Calculated results with some random noise added

When a Si monovacancy in 4H-SiC (space group P6$_3$mc) is calculated with approximate hybrid DFT (HSE06) (remark: v_Si can rearrange into a lower defect), the E$_{CBM}$ - E(0/-1) is 2.07 eV.

We ran approximate hybrid DFT (HSE06) on a complex of a Li atom occupying a Zn lattice site and a Ga monovacancy in ZnGaInO$_4$ (space group P2/m) (alloy in an ordered configuration) (remark: Li_Zn–v_Ga(0) can rearrange into a lower defect; the host may rearrange around Li_Zn–v_Ga(-1); Li_Zn–v_Ga can rearrange into a lower defect) and found that its E$_{CBM}$ - E(0/-1) is 1.6 eV.

When Fe on Ga's site in wurtzite GaN (space group P63mc) is calculated with approximate hybrid DFT (HSE06), the E$_{CBM}$ - E(0/-1) is 0.69 eV.

We ran approximate hybrid DFT (HSE06) on a complex of a Zr atom occupying a Hf lattice site and an O self-interstitial in m-HfO$_2$ and found that its E$_{CBM}$ - E(0/-2) is 3.03 eV.